Machine-learning estimates, not calculations

estimated r2SCAN+rVV10 predicts that HoS(100)/Hf5Ge3(10-10) has a work of separation of 2.2 J m-2.

estimated r2SCAN+rVV10 predicts that Sc2O2S(0001)/MgI2(0001) has a work of separation of 0.2 J m-2.

estimated r2SCAN+rVV10 gives P21/c MoO2(010) on I4/mcm Ta5Ge3(101) a work of separation of 2.4 J m-2.

estimated r2SCAN+rVV10 gives V6Si5(011)/Sc2C(0001) a work of separation of 3 J m-2.

estimated r2SCAN+rVV10 gives Fm-3m BaTe(100) on P-42m AgIn5Se8(001) a work of separation of 0.4 J m-2.

estimated r2SCAN+rVV10 gives triclinic HfZrO4(101) [baddeleyite (-101)]/Ca2SiO4(100) a work of separation of 2.2 J m-2.

estimated r2SCAN+rVV10 predicts that Fm-3m Ir(111) on P63/mmc Ta3AlC2(0001) has a work of separation of 6.4 J m-2.

estimated r2SCAN+rVV10 predicts that P63/m Si3N4(0001) on P63/mmc GaSe(0001) has a work of separation of 0.5 J m-2.

estimated r2SCAN+rVV10 predicts that Fm-3m Ag(110) on I-42d SiO2(001) (remark: this method failed a lab check: work of separation) has a work of separation of 1.2 J m-2.

estimated r2SCAN+rVV10 predicts that Rh(111) on HfSi2(111) (C49 structure) (remark: this method has passed no lab check, and failed one on pairs that react) has a work of separation of 4.9 J m-2.

estimated r2SCAN+rVV10 predicts that ZrMo2O8(001)/Ag2SO4(011) has a work of separation of 0.7 J m-2.

estimated r2SCAN+rVV10 gives CuAu(001)/PtAs2(110) (remark: this method failed a lab check: work of separation) a work of separation of 2.7 J m-2.

estimated r2SCAN+rVV10 gives RuO2(101)/WSi2(001) a work of separation of 3.2 J m-2.

estimated r2SCAN+rVV10 gives P42/mnm CrO2(110) on Cmcm YSi(111) a work of separation of 3 J m-2.

estimated r2SCAN+rVV10 gives TaP(001)/Pt(110) a work of separation of 5.6 J m-2.

estimated r2SCAN+rVV10 predicts that Ni(100)/Ti2GaN(0001) has a work of separation of 5.6 J m-2.

estimated r2SCAN+rVV10 gives NdMg2(110)/Hf2S(0001) a work of separation of 2.6 J m-2.

estimated r2SCAN+rVV10 predicts that Im-3m Nb(110) on Fd-3m ZrW2(110) has a work of separation of 4.6 J m-2.

estimated r2SCAN+rVV10 gives NbGe2(0001)/Y5Si3(0001) a work of separation of 2.7 J m-2.

estimated r2SCAN+rVV10 gives TaAs2(20-1)/Sm2O2S(0001) (remark: this method failed a lab check: work of separation) a work of separation of 1 J m-2.

estimated r2SCAN+rVV10 predicts that Fm-3m ZrB12(111) on Fd-3m YNi2(111) has a work of separation of 5.2 J m-2.

estimated r2SCAN+rVV10 gives Co(0001)/MgTiO3(10−14) (remark: this method failed a lab check: a work of adhesion's change between two substrates) a work of separation of 1.2 J m-2.

estimated r2SCAN+rVV10 predicts that HfW2(110)/Y2MoO6(010) (remark: this method failed a lab check: work of separation) has a work of separation of 3.1 J m-2.

estimated r2SCAN+rVV10 gives B6P(01-12)/SrP(10-10) a work of separation of 1.7 J m-2.

estimated r2SCAN+rVV10 predicts that Im-3m W(110) on P6/mmm ThIr5(10-10) has a work of separation of 5.2 J m-2.

estimated r2SCAN+rVV10 gives Fm-3m GeTe(100) on P3121 BiPO4(10-10) a work of separation of 0.4 J m-2.

estimated r2SCAN+rVV10 predicts that ZnSiAs2(110)/AgAuF4(110) has a work of separation of 1.6 J m-2.